Estimated by a model fitted to DFT

zincite (ZnO), Be on Zn's site next to Sn on Zn's site by estimated HSE06 (remark: shallow levels aren't counted) → +2/+1 level, VBM-referenced 2.31 eV
cuprite Cu2O, vanadium at an interstitial site adjacent to arsenic incorporated on the copper sublattice by ML-predicted DFT-HSE06 (remark: shallow levels aren't counted) → transition level above valence band (+1/0) 1.57 eV
silicon, Te_Si-Na_i pair by ML-predicted HSE06 → binding energy (positive if they attract) (Te_Si(0) + Na_i(+1) → Te_Si–Na_i(+1)) 0.41 eV
baddeleyite-type HfO2, nearest-neighbor pair of Sn on the Hf site and N at an O site by estimated HSE06 (remark: shallow levels aren't counted) → (+3/+2) level measured from the valence band maximum 1.4 eV
rutile TiO2, one H atom in an interstitial position next to the Cu_i defect by ML-HSE06 → binding energy, neutral complex from neutral partners 0.16 eV
cubic Y2O3 (space group Ia-3), first-neighbour pair formed by the Mn interstitial and Sr substituting for Y by surrogate HSE06 → binding energy (positive if they attract) (Sr_Y(-1) + Mn_i(+1) → Sr_Y–Mn_i(0)) 0.5 eV
diamond-cubic Ge (space group Fd-3m), complex of a vacancy left by a missing Ge atom and one Co atom in an interstitial position at nearest-neighbour separation by ML-HSE06 → binding energy associated with v_Ge(-2) + Co_i(+1) → v_Ge–Co_i(-1) 1.48 eV
zinc-blende GaSb, Si occupying one Ga site immediately neighbouring a single Re atom replacing Ga by surrogate HSE06 → binding energy in the neutral charge state 0.32 eV